Estimates for ideal, clean interfaces

film of TiN (001) on wurtzite-type ZnO (11−20) by ML-r2SCAN+rVV10 (remark: this method failed a lab check: a work of adhesion's change between two substrates) → work of separation 1.1 J/m²
tetragonal Pd4S (001) on top of hexagonal YSi2 (10-11) by ML-r2SCAN+rVV10 → work of separation 3.7 J/m²